Estimated by a model fitted to DFT

Q: What does surrogate HSE06 give for Re substituting for Sn with Sb at a site normally held by Sn as its nearest neighbour in rutile SnO2 [P42/mnm]?
A: The energy gain upon Re_Sn(+1) + Sb_Sn(+1) + e⁻ → Re_Sn–Sb_Sn(+1) is -0.27 eV.

Task: estimate the ML-estimated HSE06 result for the Mg_Ga-N_O pair in crystalline InGaZnO4, with Ga and Zn ordered in rows.
Answer: neutral complex dissociation energy 0.52 eV

Task: estimate the surrogate HSE06 result for a complex of Cl replacing a P atom and Si substituting for Ga in zinc-blende GaP.
Answer: binding energy with the Fermi level at the valence band's top -1.02 eV

Task: estimate the estimated HSE06 result for the nearest-neighbour configuration of Na at an interstitial site and N on the O sublattice in rutile GeO2 [P42/mnm].
Answer: binding energy for N_O(-1) + Na_i(+1) → N_O–Na_i(0) 0.64 eV

Task: estimate the ML-estimated HSE06 result for a complex of N in place of one O atom and a F atom at an interstitial site in hafnon, HfSiO4.
Answer: complex binding energy, N_O(+5) + F_i(0) → N_O–F_i(+5) 2.59 eV

Task: estimate the ML-HSE06 result for the Ga_Si-N_i pair in SiGe, ordered as zinc blende (the real alloy is random).
Answer: defect-pair binding energy for Ga_Si(-1) + N_i(0) → Ga_Si–N_i(-1) 0.11 eV

Q: What does ML-estimated HSE06 give for the Ba_Hf substitutional defect immediately neighbouring Te occupying one O site in monoclinic HfO2 [P21/c]?
A: The charge-conserving binding energy for Ba_Hf(0) + Te_O(+4) → Ba_Hf–Te_O(+4) is 3.94 eV.

Q: What does ML-HSE06 give for yttrium on the hafnium site beside arsenic on the hafnium site in HfZrO4 [Pc] (an ordered alloy)?
A: The complex binding energy with E_F at the host's own trapped hole's level is 0.23 eV.

Q: What does surrogate HSE06 give for Ta at a site normally held by B in the first coordination shell of Ga on the B sublattice in h-BN [P63/mmc]?
A: The complex binding energy with E_F at the valence band's top is 0.31 eV.

Q: What does estimated HSE06 give for carbon at an aluminum site next to substitutional yttrium on the aluminum sublattice in wurtzite AlN [P63mc]?
A: The binding energy of the pair in charge state -1 is 0.91 eV.

Q: What does surrogate HSE06 give for the Ag_Ge-S_Ge complex in Ge-I?
A: The binding energy, neutral complex from neutral partners is 2.09 eV.

Task: estimate the ML-HSE06 result for the C_Si-Na_i complex in 4H-SiC.
Answer: pair binding energy for a Fermi level at mid-gap 0.33 eV

Q: What does estimated DFT-HSE06 give for interstitial Mn next to interstitial vanadium (V, which isn't a vacancy) in diamond cubic Si [Fd-3m]?
A: The binding energy (positive if they attract) (between neutral defects) is 1.29 eV.

Task: estimate the estimated HSE06 result for the nearest-neighbour configuration of an interstitial C atom and the Y_Ga substitutional defect in wurtzite GaN.
Answer: binding energy (positive if they attract) (Fermi level at the valence band's top) 0.36 eV

Q: What does ML-predicted HSE06 give for the Cr_i defect paired with Zr substituting for Al at nearest-neighbour distance in alpha-Al2O3 [R-3c]?
A: The association energy for Zr_Al(+1) + Cr_i(+2) → Zr_Al–Cr_i(+3) is -0.65 eV.

Task: estimate the surrogate HSE06 result for S on the P sublattice paired with a single Ga atom replacing P at nearest-neighbour distance in zinc-blende InP.
Answer: binding energy (positive if they attract) (between neutral defects) 0.93 eV

Task: estimate the ML-predicted HSE06 result for Al at a site normally held by Zn and Be occupying one Zn site side by side in zinc-blende ZnS [F-43m].
Answer: binding energy (positive if they attract) (between neutral defects) 0.06 eV

Q: What does surrogate HSE06 give for a nearest-neighbor pair of interstitial nitrogen and a F_i interstitial in sphalerite-type CdTe?
A: The energy lowering upon pairing, F_i(0) + N_i(+1) → F_i–N_i(+1) is 0.84 eV.

Task: estimate the surrogate HSE06 result for the first-neighbour pair formed by Cl substituting for C and P at a site normally held by C in C [Fd-3m].
Answer: pair binding energy at total charge -1 3.38 eV

Q: What does surrogate HSE06 give for the H interstitial in the first coordination shell of the Sr-on-In substitution in bixbyite In2O3?
A: The energy released by the reaction Sr_In(-1) + H_i(+1) → Sr_In–H_i(0) is 0.69 eV.

Task: estimate the estimated HSE06 result for W on Mo's site next to interstitial Na in 2H-MoS2.
Answer: binding energy for all-neutral constituents -0.1 eV

Q: What does ML-predicted HSE06 give for a complex of a single B atom replacing Mg and Cd at a site normally held by Mg at nearest-neighbour separation in rock-salt MgO?
A: The binding energy (positive if they attract) (B_Mg(0) + Cd_Mg(0) → B_Mg–Cd_Mg(0)) is 0.75 eV.

Task: estimate the ML-HSE06 result for Na at a Ga site beside substitutional Be on the Ga sublattice in ZB GaAs.
Answer: energy lowering upon pairing, Be_Ga(-1) + Na_Ga(0) + h⁺ → Be_Ga–Na_Ga(0) 0.4 eV

Task: estimate the ML-estimated HSE06 result for substitutional F on the O site with Fe occupying one Ti site as its nearest neighbour in anatase TiO2 [I41/amd].
Answer: binding energy (positive if they attract) (Fermi level at mid-gap) 0.17 eV

Task: estimate the surrogate HSE06 result for a complex of Na in place of one In atom and a vacancy on the As site in CuAu-I ordered InGaAs2 [P-4m2] (an ordered alloy).
Answer: reaction energy gain for Na_In(-2) + v_As(+1) → Na_In–v_As(-1) 1.16 eV

Q: What does ML-estimated HSE06 give for a complex of As occupying one N site and the Ga_Si substitutional defect at nearest-neighbour separation in β-Si3N4?
A: The fixed-charge binding energy for As_N(+1) + Ga_Si(0) → As_N–Ga_Si(+1) is 1.93 eV.

Q: What does ML-HSE06 give for Si in place of one Ga atom next to a Si_Ga substitution in β-Ga2O3?
A: The pair binding energy at total charge +2 is -0.3 eV.

Task: estimate the ML-HSE06 result for the Ba_Zr-Ni_i complex in monoclinic ZrO2.
Answer: binding energy with the Fermi level at the conduction band's bottom 0.22 eV

Q: What does estimated HSE06 give for a complex of Ag at a site normally held by Si and the O_i defect at nearest-neighbour separation in α-quartz SiO2?
A: The complex binding energy with E_F at the valence band's top is 1.73 eV.

Q: What does surrogate HSE06 give for an extra, interstitial F atom beside Fe substituting for B in zinc-blende BAs?
A: The binding energy of the pair in charge state 0 is 1.13 eV.

Task: estimate the surrogate HSE06 result for Na occupying one Si site immediately neighbouring one As atom in place of a host O atom in Si2N2O [Cmc21].
Answer: neutral-state association energy 4.05 eV

Task: estimate the surrogate HSE06 result for niobium in place of one tungsten atom beside magnesium in place of one tungsten atom in bulk 2H-WSe2.
Answer: binding energy evaluated at the valence band's top 0.48 eV